Estimated by a model fitted to DFT

the CdCN₂ (01-12) [R-3m]/Sc₂S₃ (001) [Fddd] interface was studied in ML-predicted r2SCAN+rVV10, where its work of separation equals 1.3 J/m². Within ML-predicted r2SCAN+rVV10, the TaB (111) [Cmcm]/ScPt (110) [Pm-3m] interface is found to have a work of separation of 3.69 J/m². Within ML-predicted r2SCAN+rVV10, the NiSb (10-11) [P6₃/mmc]/LaCuO₂ (01-12) [R-3m] interface (remark: this method failed a lab check: work of separation) is found to have a work of separation of 1.44 J/m². the Sn (101) [I4₁/amd]/BAs (111)A [F-43m] interface was studied in ML-predicted r2SCAN+rVV10 (remark: this method failed a lab check: work of separation), where its work of separation equals 1.61 J/m². Within ML-predicted r2SCAN+rVV10, the Ti₂AlN (0001) [P6₃/mmc]/HgPo (110) [Fm-3m] interface is found to have a work of separation of 3.12 J/m². the CaZn₂As₂ (10-11) [P-3m1]/BaMg₂As₂ (0001) [P-3m1] interface was studied in ML-predicted r2SCAN+rVV10, where its work of separation equals 0.87 J/m². the TiO₂ (101) [I4₁/amd]/Sm₂O₂S (0001) [P-3m1] interface was studied in ML-predicted r2SCAN+rVV10, where its work of separation equals 1.27 J/m². Within ML-predicted r2SCAN+rVV10, the Pt (111) [Fm-3m]/CdSe (110) [F-43m] interface (remark: this method failed a lab check: work of separation) is found to have a work of separation of 1.73 J/m². the La₂O₂S (01-11) [P-3m1]/Sr₂TiO₄ (001) [I4/mmm] interface was studied in ML-predicted r2SCAN+rVV10, where its work of separation equals 0.97 J/m². Within ML-predicted r2SCAN+rVV10, P4/nmm PaAs2(001) on I-42m Cu2CdGeSe4(001) (remark: this method failed a lab check: work of separation) is found to have a work of separation of 1.17 J/m². I4/mmm Sr4P2O(110) on I4/mmm Bi2O2Se(112) was studied in ML-predicted r2SCAN+rVV10, where its work of separation equals 1.09 J/m². Within ML-predicted r2SCAN+rVV10, Im-3m Ta(100) on P4/mmm MnIr(101) is found to have a work of separation of 4.45 J/m².